Surrogate-model predictions for materials that may not exist (not simulated directly)

When cubic Co3Ge (space group Fm-3m) is calculated with ML-r²SCAN, the Ranganathan–Ostoja-Starzewski anisotropy index is 2.8.

When TiIrZn6 (space group P4/mmm) is calculated with ML-r²SCAN, the Ranganathan–Ostoja-Starzewski anisotropy index is 1.3.

When LiSmS2 (space group C2/m) is calculated with ML-r2SCAN+rVV10, the Ranganathan–Ostoja-Starzewski anisotropy index is 0.7.

We ran ML-r2SCAN+rVV10 on tetragonal LiFe5Se8 (space group P-42m) and found that its Ranganathan–Ostoja-Starzewski anisotropy index is 0.8.

We ran ML-r²SCAN on Sn2ZnAl3 (space group P63/mmc) and found that its Ranganathan–Ostoja-Starzewski anisotropy index is 0.6.

We ran ML-r2SCAN+rVV10 on trigonal Hf7H8MnO7 (space group P3221) and found that its Ranganathan–Ostoja-Starzewski anisotropy index is 0.3.

We ran ML-r²SCAN on hexagonal YbIr4Cd (space group P-6m2) and found that its Ranganathan–Ostoja-Starzewski anisotropy index is 0.20.

When IrTeF (space group P3m1) is calculated with ML-r2SCAN+rVV10, the Ranganathan–Ostoja-Starzewski anisotropy index is 4.

When tetragonal Hf3TiRu2 (space group P4/mmm) is calculated with ML-r²SCAN, the Ranganathan–Ostoja-Starzewski anisotropy index is 0.19.

When hexagonal Mg8Zn4Ge16Pt3Au9 (space group P-6m2) is calculated with ML-r²SCAN, the Ranganathan–Ostoja-Starzewski anisotropy index is 0.7.

When O26H22MnN12 (space group P-4m2) is calculated with ML-r2SCAN+rVV10, the Ranganathan–Ostoja-Starzewski anisotropy index is 2.6.

We ran ML-r2SCAN+rVV10 on trigonal Se7H8MnO7 (space group P3221) and found that its Ranganathan–Ostoja-Starzewski anisotropy index is 1.0.